{"formula": "Na4Sn3GeP4 (010) surface", "sg": "P2_1, no. 4", "xc": "ML-r²SCAN+rVV10", "ionisation energy [eV]": 3.9}
{"formula": "MoTe2", "sg": "P6_3/mmc, no. 194", "case": "Nb_Mo", "xc": "ML-r²SCAN+rVV10 with HSE06 band edges", "remark": "further charges may be stable", "acceptor ionization energy (0/-) [eV]": 0.1}
{"formula": "Pd6Sn2Ge", "sg": "Pnma, no. 62", "xc": "ML-r²SCAN", "intrinsic resistivity at 300 K [micro-ohm cm]": 23}
{"formula": "BaO", "sg": "Fm-3m, no. 225", "xc": "ML-r²SCAN0", "ε_s": 47}
{"formula": "Cs6MgS4", "sg": "P6_3mc, no. 186", "xc": "ML-r²SCAN+rVV10, without spin-orbit coupling, over all directions", "electron effective mass m* [m_0]": 0.4}
{"formula": "LiInS2 (211) surface", "sg": "I-42d, no. 122", "xc": "ML-r²SCAN+rVV10", "surface energy [J/m^2]": 0.8}
{"formula": "amorphous Zn62Mg38 (at.%)", "xc": "ML-r²SCAN+rVV10", "remark": "a learned potential made the glass", "Young's modulus [GPa]": 60}
{"formula": "junction between Ba0.5Ca0.5Sn0.75Ti0.25O3 and LaGa0.25Sc0.75O3, pseudomorphic on Ba0.5Ca0.5Sn0.75Ti0.25O3(001)", "xc": "an ML model of a dielectric-dependent hybrid+SOC", "remark": "this method failed a lab check", "conduction band offset ΔE_c (positive if lower in Ba0.5Ca0.5Sn0.75Ti0.25O3) [eV]": 1.9}
{"formula": "AgGeSbO5", "sg": "C2/c", "case": "Al on Sb's site", "xc": "ML-DD-RSH-CAM", "remark": "further charges may be stable", "acceptor ionization energy (0/-) [eV]": 1.4}
{"formula": "CaGeAg2", "sg": "Cmcm, no. 63", "xc": "ML-r²SCAN", "shear elastic modulus [GPa]": 28}
{"formula": "Ti", "sg": "P63/mmc", "case": "dilute La solute", "xc": "ML-r²SCAN", "ΔH_sol (elemental solute reference) [eV]": 1.9}
{"formula": "FeSnAs", "sg": "Pmn2_1, no. 31", "xc": "ML-r²SCAN+rVV10", "E_f [eV atom⁻¹]": 0.0}